Sn2MgF6 [P21/c, No. 14] was studied in ML-hybrid DFT (HSE06), where its birefringence equals 0.033. Within ML-DFT (r2SCAN), Sc2PdBaO6 [P-31m, No. 162] is found to have a universal anisotropy index (5G_V/GR + KV/KR − 6) of 1.47. Within ML-r2SCAN+rVV10, Mo8ReS15 [Cm] is found to have a crystal binding energy relative to isolated atoms of 5.05 eV/atom. Within ML-DFT (r2SCAN), a (10-12) slab of AlMgTeO6 [P-31c, No. 163] is found to have an isotropic part of the surface stress tensor (positive for tension) of 0.99 N/m. the In0.0625Al0.9375As0.1875Sb0.8125/aluminum antimonide interface grown on In0.0625Al0.9375Sb(001) was studied in ML-HSE06 + spin-orbit coupling, where its estimated bandgap of In0.0625Al0.9375As0.1875Sb0.8125 equals 1.37 eV. GaInPtYb [Cmc21, No. 36] was studied in ML-DFT (r2SCAN), where its atomisation energy per atom including spin-orbit effects equals 3.95 eV/atom. Within ML-r2SCAN+rVV10, ordered Sn0.75Ge0.25Te [P4/mmm, No. 123] is found to have a longitudinal sound velocity of 3.79 km/s. Within ML-r2SCAN shifted to the HSE06 gap, Na3Si9B36C [R3m] is found to have an ordinary refractive index at 589 nm of 2.94. Ba4O3I2 [C2/m, No. 12] (at 300 K) was studied in ML-DFT (r2SCAN), where its median lifetime of heat-carrying phonons equals 6.1 ps. Within ML-r2SCAN+U, SrEuCu2Se2F2 [P4mm] is found to have a T_MFA of 4.2 K. Within ML-r2SCAN+U and PBEsol+U, CePF [P4/nmm, No. 129] is found to have a highest longitudinal-optic (LO) polar mode frequency of 371 1/cm. Within ML-r2SCAN+rVV10, ruthenium aluminide (110) bonded to β-gallia-type alumina (100) is found to have an equilibrium interface separation deq of 2.50 angstrom.